Surrogate-model predictions

{"formula": "wurtzite ZnO", "case": "interstitial Cl beside a Mo_Zn substitution", "xc": "surrogate HSE06", "binding energy in the neutral charge state [eV]": 0.17}
{"formula": "monoclinic ZrO2", "case": "single Sr atom replacing Zr next to substitutional C on the Zr site", "xc": "ML-HSE06", "binding energy (positive if they attract) (Fermi level at mid-gap) [eV]": 1.11}
{"formula": "α-Al2O3", "case": "B on the Al sublattice directly beside Mg at a site normally held by Al", "xc": "surrogate HSE06", "equilibrium binding energy at the valence band's top [eV]": 0.44}
{"formula": "wurtzite GaN", "sg": "P63mc", "case": "complex of an O_N substitution and zirconium substituting for gallium", "xc": "ML-predicted HSE06", "fixed-charge binding energy (q = +2) [eV]": -0.49}
{"formula": "SiO2", "sg": "P3221", "case": "diffusing I interstitials carrying total charge +1, α-quartz", "xc": "ML-r2SCAN", "migration barrier [eV]": 0.54}
{"formula": "zinc-blende SiGe", "case": "Al occupying one Si site as a nearest neighbour of an extra Be atom between lattice sites, an ordered alloy", "xc": "estimated HSE06", "charge-conserving binding energy for Al_Si(-1) + Be_i(0) → Al_Si–Be_i(-1) [eV]": 0.13}
{"formula": "bixbyite In2O3", "sg": "Ia-3", "case": "B on In's site next to Ca on In's site", "xc": "estimated HSE06", "binding energy (attraction positive) for B_In(+1) + Ca_In(-1) → B_In–Ca_In(0) [eV]": 0.9}
{"formula": "silicon", "case": "nearest-neighbour pair of one Fe atom in an interstitial position and S occupying one Si site", "xc": "ML-predicted HSE06", "remark": "shallow levels aren't counted", "+2/+1 level below the conduction band minimum [eV]": 0.82}
{"formula": "Cu2O", "sg": "Pn-3m", "case": "Pt_i(0), cuprite", "xc": "surrogate HSE06", "diffusion barrier [eV]": 0.98}
{"formula": "GeO2", "case": "Ca in interstitial configuration carrying total charge +2, rutile", "xc": "surrogate HSE06", "migration barrier [eV]": 0.43}
{"formula": "4H-SiC", "case": "1NN complex of an interstitial Cl atom with P at a site normally held by Si", "xc": "estimated HSE06", "binding energy for all-neutral constituents [eV]": 2.15}
{"formula": "InGaZnO4", "sg": "P2/m", "case": "N-on-O substitution adjacent to the Sc_In substitutional defect, an ordered alloy", "xc": "ML-predicted HSE06", "fixed-charge binding energy (q = +5) [eV]": 0.04}
{"formula": "HfZrO4", "sg": "Pc", "case": "empty Zr lattice site directly beside B at a site normally held by Zr, an ordered alloy", "xc": "ML-HSE06", "binding energy when E_F lies at the conduction band's bottom [eV]": -0.14}
{"formula": "BAs", "sg": "F-43m", "case": "migration of interstitial chromium, zinc-blende, charge 0", "xc": "ML-predicted r2SCAN", "migration energy [eV]": 2.21}
{"formula": "monoclinic HfO2", "sg": "P21/c", "case": "Fe substituting for Hf immediately neighbouring a vacant Hf site", "xc": "estimated HSE06", "binding energy evaluated at mid-gap [eV]": -0.57}
{"formula": "zinc-blende ZnS", "sg": "F-43m", "case": "Se_S-Cr_i complex", "xc": "ML-estimated HSE06", "charge-conserving binding energy for Se_S(0) + Cr_i(+1) → Se_S–Cr_i(+1) [eV]": 0.15}
{"formula": "β-Ga2O3", "case": "hafnium atom occupying a gallium site paired with hafnium substituting for gallium", "xc": "surrogate HSE06", "binding energy for E_F pinned at the host's own trapped hole's level [eV]": -0.32}
{"formula": "zinc-blende AlAs", "case": "Zr_Al-Zr_Al pair", "xc": "ML-estimated HSE06", "binding energy of the +1 complex [eV]": 0.27}
{"formula": "CdTe", "sg": "F-43m", "case": "Sn hopping via vacancies, zinc-blende, on Cd's site, paired with a vacancy of Cd, charge 0", "xc": "ML-estimated HSE06", "diffusion barrier [eV]": 1.48}
{"formula": "bulk 2H-WS2", "case": "Ti_W-H_i pair", "xc": "ML-predicted HSE06", "binding energy (positive if they attract) (between neutral defects) [eV]": 1.79}
{"formula": "rhombohedral LaAlO3", "sg": "R-3c", "case": "one K atom in place of a host La atom and Ga occupying one La site side by side", "xc": "ML-HSE06", "energy released by the reaction Ga_La(+2) + K_La(0) → Ga_La–K_La(+2) [eV]": 0.84}
{"formula": "w-AlN", "case": "La on Al's site next to Si on Al's site", "xc": "ML-predicted HSE06", "charge-neutral pair binding energy [eV]": 0.49}
{"formula": "2H-MoS2", "sg": "P63/mmc", "case": "P at a S site next to Si at a Mo site", "xc": "surrogate HSE06", "remark": "shallow levels aren't counted", "0/-1 ionization level above the VBM [eV]": 0.2}
{"formula": "diamond-cubic Ge", "sg": "Fd-3m", "case": "single I atom replacing Ge immediately neighbouring the Te-on-Ge substitution", "xc": "surrogate HSE06", "remark": "shallow levels aren't counted", "location of ε(+3/+2) above the valence band edge [eV]": 0.38}